Machine-learning estimates, not calculations

wurtzite AlN, manganese-silicon pair (Mn_Al–Si_Al) / ML-estimated HSE06 / binding energy (isolated defects minus complex) for (Mn_Al-Si_Al)³⁺ from Mn_Al²⁺ + Si_Al¹⁺: -1.09 eV
bixbyite In2O3 in Ia-3, Ba on In's site next to Sr on In's site / ML-estimated HSE06 / binding energy (isolated defects minus complex) for (Ba_In-Sr_In)²⁻ from Ba_In¹⁻ + Sr_In¹⁻: -0.3 eV
molybdenite (MoS₂) in P6₃/mmc, oxygen-nitrogen pair (O_S–Nᵢ) / ML-predicted HSE06 / binding energy (isolated defects minus complex) for (O_S-Nᵢ)¹⁻ from O_S⁰ + Nᵢ¹⁻: 0.48 eV
diamond cubic Si in Fd-3m, C on Si's site next to Sr on Si's site / ML-predicted HSE06 / binding energy (isolated defects minus complex) for Fermi energy at the valence band edge: 1.15 eV
ordered Hf₀.₅Zr₀.₅O₂ in Pc, selenium-vacancy pair (Se_O–v_Hf), ordered alloy phase / ML-predicted HSE06 / binding energy (isolated defects minus complex) for (Se_O-v_Hf)⁰ from Se_O²⁺ + v_Hf²⁻: 5.36 eV
baddeleyite-type HfO₂, fluorine-nickel pair (F_O–Niᵢ) / ML-HSE06 / binding energy (isolated defects minus complex) for Fermi energy at the conduction band edge: 0.94 eV
cubic InP in F4̄3m, rhenium-titanium pair (Re_In–Ti_In) / ML-HSE06 / binding energy (isolated defects minus complex) for Fermi energy at the conduction band edge: 0.13 eV
α-Al₂O₃, lithium-cobalt pair (Li_Al–Coᵢ) / estimated HSE06 / binding energy (isolated defects minus complex) for neutral pair from neutral constituents: 9.96 eV
rutile GeO₂ in P4₂/mnm, arsenic-indium pair (As_O–In_Ge) / ML-HSE06 / binding energy (isolated defects minus complex) for neutral pair from neutral constituents: 1.79 eV
wurtzite ZnO in P63mc, vacancy of Zn next to interstitial Ni / estimated HSE06 / binding energy (isolated defects minus complex) for (v_Zn-Niᵢ)⁰ from v_Zn¹⁻ + Niᵢ¹⁺: 3.58 eV
rhombohedral perovskite LaAlO₃, nitrogen-zinc pair (N_O–Zn_La) / estimated HSE06 / binding energy (isolated defects minus complex) for (N_O-Zn_La)¹⁻ from N_O⁰ + Zn_La¹⁻: 0.43 eV
monoclinic ZrO₂ in P2₁/c, copper-silicon pair (Cu_Zr–Si_Zr) / surrogate HSE06 / binding energy (isolated defects minus complex) for Fermi level at the host's own trapped hole's level: 0.63 eV
beta-Ga2O3 in C2/m, vacancy of O next to interstitial Co / surrogate HSE06 / binding energy (isolated defects minus complex) for Fermi energy at the conduction band edge: 0.36 eV
beta-Si₃N₄ in P6₃/m, oxygen-chromium pair (O_N–Crᵢ) / ML-estimated HSE06 / binding energy (isolated defects minus complex) for (O_N-Crᵢ)¹⁺ from O_N¹⁺ + Crᵢ⁰: 0.86 eV
4H-SiC in P63mc, Ge on Si's site next to Lu on Si's site / ML-predicted HSE06 / binding energy (isolated defects minus complex) for (Ge_Si-Lu_Si)¹⁻ from Ge_Si⁰ + Lu_Si¹⁻: -0.08 eV
cubic ZnSe, nitrogen-silicon pair (N_Se–Si_Zn) / ML-HSE06 / binding energy (isolated defects minus complex) for (N_Se-Si_Zn)¹⁻ from N_Se¹⁻ + Si_Zn⁰: 0.68 eV